Machine-learning estimates, not calculations

Q: What does surrogate HSE06 give for Na substituting for Si beside Ga substituting for Si in 4H-SiC (remark: shallow levels aren't counted)?
A: The ε(0/-1) − E_V is 0.69 eV.

Q: What does ML-estimated HSE06 give for the nearest-neighbour pair of a single F interstitial and an extra C atom between lattice sites in α-quartz SiO2?
A: The binding energy, neutral complex from neutral partners is 3.85 eV.

Q: What does ML-estimated HSE06 give for the Ge_Al-K_i pair in θ-Al2O3?
A: The binding energy of the pair in charge state +2 is -0.49 eV.

Task: estimate the ML-estimated HSE06 result for Li on Hf's site next to a vacancy of Zr in Hf0.5Zr0.5O2 in hafnia's polar orthorhombic form, with Hf and Zr in alternate (001) planes.
Answer: binding energy in the neutral charge state 1.41 eV

Task: estimate the surrogate HSE06 result for a complex of Ni substituting for B and interstitial Cu in zinc-blende BN.
Answer: energy released by the reaction Ni_B(-2) + Cu_i(0) → Ni_B–Cu_i(-2) 2.91 eV

Q: What does ML-estimated r2SCAN give for diffusing Pd interstitials [0] in HfO2 (Pca21) (polar orthorhombic)?
A: The diffusion barrier is 1.16 eV.

Task: estimate the ML-predicted HSE06 result for Ba on Ge's site next to interstitial Co in argutite (GeO2).
Answer: binding energy (positive if they attract) (Ba_Ge(-1) + Co_i(+2) → Ba_Ge–Co_i(+1)) 2.04 eV

Q: What does ML-predicted HSE06 give for an extra Co atom between lattice sites paired with the Lu-on-In substitution at nearest-neighbour distance in ZB InP?
A: The energy lowering upon pairing, Lu_In(0) + Co_i(+1) → Lu_In–Co_i(+1) is 0.14 eV.

Q: What does ML-HSE06 give for the nearest-neighbour configuration of one K atom in place of a host Sr atom and the Ti_i defect in tetragonal SrTiO3 (remark: shallow levels aren't counted)?
A: The (+3/+2) level measured from the valence band maximum is 2.91 eV.

Q: What does ML-estimated HSE06 give for the Si vacancy paired with interstitial Cu in diamond cubic Si?
A: The complex binding energy with E_F at the valence band's top is 0.98 eV.

Q: What does surrogate HSE06 give for an interstitial F atom paired with one P atom in place of a host In atom at nearest-neighbour distance in bixbyite In2O3?
A: The energy lowering upon pairing, P_In(+2) + F_i(-1) → P_In–F_i(+1) is 1.11 eV.

Q: What does estimated HSE06 give for Ca at a Ga site paired with a Cl interstitial in β-Ga2O3 (remark: shallow levels aren't counted)?
A: The position of the 0/-1 level above the VBM is 3.15 eV.

Task: estimate the ML-hybrid DFT (HSE06) result for an As-for-In substitution next to an interstitial vanadium atom in indium gallium zinc oxide (#10) (long-range-ordered alloy).
Answer: binding energy Eb ((As_{In}–vanadiumᵢ) (q = 0) from As_{In} (q = 0) + vanadiumᵢ (q = 0), positive = bound) 1.24 eV

Task: estimate the ML-predicted HSE06 result for Sr on the Ge sublattice paired with B on the Ge sublattice at nearest-neighbour distance in alpha-Ge (remark: shallow levels aren't counted).
Answer: (-1/-2) level measured from the valence band maximum 0.6 eV

Q: What does surrogate HSE06 give for substitutional Nb on the La sublattice diffusing with a La vacancy in charge state -3 in La2O3 (hexagonal)?
A: The kinetic barrier to long-range diffusion is 1.86 eV.

Task: estimate the ML-estimated HSE06 result for Be on Ti's site next to Ge on Ti's site in anatase TiO2 (I41/amd).
Answer: pair binding energy at total charge 0 0.31 eV

Q: What does ML-HSE06 give for a complex of a F_i interstitial and a Fe_i interstitial in diamond (C)?
A: The binding energy (positive if they attract) (F_i(-1) + Fe_i(0) → F_i–Fe_i(-1)) is 0.76 eV.

Task: estimate the ML-predicted HSE06 result for a complex of substitutional Cl on the N sublattice and a Cu interstitial in wurtzite GaN (remark: shallow levels aren't counted).
Answer: +3/+1 thermodynamic level (from VBM) 2.04 eV

Task: estimate the estimated HSE06 result for Mn at an interstitial site next to Nb on the Mg sublattice in B1 MgO (remark: shallow levels aren't counted).
Answer: +3/+2 level relative to the VBM 3.01 eV

Q: What does ML-estimated HSE06 give for manganese migration by the interstitial mechanism in Si3N4 (P63/m) (β-phase, charge +3)?
A: The activation energy for migration is 0.25 eV.

Q: What does ML-estimated HSE06 give for the Hf_Zr-I_O complex in monoclinic ZrO2?
A: The binding energy (positive if they attract) (Hf_Zr(0) + I_O(+3) → Hf_Zr–I_O(+3)) is 0.09 eV.

Q: What does surrogate HSE06 give for a complex of a single Sc atom replacing Si and the La_Hf substitutional defect at nearest-neighbour separation in hafnon (HfSiO4) (remark: shallow levels aren't counted)?
A: The thermodynamic charge transition level (+2/+1) from the valence band is 0.04 eV.

Q: What does surrogate HSE06 give for a single Co interstitial as a nearest neighbour of substitutional Be on the Sn site in rutile SnO2 (P42/mnm)?
A: The binding energy (positive if they attract) (Be_Sn(-1) + Co_i(+2) → Be_Sn–Co_i(+1)) is 3.27 eV.

Task: estimate the ML-estimated HSE06 result for a complex of C substituting for As and Ga substituting for As at nearest-neighbour separation in zinc-blende GaAs.
Answer: binding energy (positive if they attract) (between neutral defects) 0.67 eV